Estimates for ideal, clean interfaces

[ML-estimated r2SCAN+rVV10] V2C(010) [Pbcn]/TaGe2(0001) [P6222] junction: interfacial work of separation = 4.2 J m-2
[ML-estimated r2SCAN+rVV10] LaCuOS(102) [P4/nmm]/KZnF3(110) [Pm-3m] junction: interfacial work of separation = 0.9 J m-2
[ML-estimated r2SCAN+rVV10] R3m BaTiO3(11-20) on P43212 Cu2S(101): interfacial work of separation = 0.7 J m-2
[ML-estimated r2SCAN+rVV10] LaRh(111) [Cmcm]/Au(111) [Fm-3m] junction: interfacial work of separation = 2.4 J m-2
[ML-estimated r2SCAN+rVV10] Hf2Ge(101) [I4/mcm]/AuBr(001) [P42/ncm] junction (remark: this method failed a lab check: work of separation): interfacial work of separation = 1.3 J m-2
[ML-estimated r2SCAN+rVV10] Al(111) on VC(110) (remark: this method has passed no lab check, and failed one on pairs that react): interfacial work of separation = 3.6 J m-2
[ML-estimated r2SCAN+rVV10] Be(0001) on quartz-type SiO2(0001) (remark: this method failed a lab check: a work of adhesion's change between two substrates): interfacial work of separation = 0.1 J m-2
[ML-estimated r2SCAN+rVV10] Ti6Ge5(110) [Ibam]/Hf(10-10) [P63/mmc] junction: interfacial work of separation = 4 J m-2
[ML-estimated r2SCAN+rVV10] MgS(100) [Fm-3m]/Rb2Se(110) [Fm-3m] junction: interfacial work of separation = 0.4 J m-2
[ML-estimated r2SCAN+rVV10] Zr2Ni(101) [I4/mcm]/CuRhO2(01-12) [R-3m] junction (remark: this method failed a lab check: work of separation): interfacial work of separation = 4 J m-2
[ML-estimated r2SCAN+rVV10] HfTe3(001) [P21/m]/RbAu(110) [Pm-3m] junction (remark: this method failed a lab check: work of separation): interfacial work of separation = 0.6 J m-2
[ML-estimated r2SCAN+rVV10] Fe(110) [Im-3m]/Nb3Te(111) [Pm-3n] junction: interfacial work of separation = 3.8 J m-2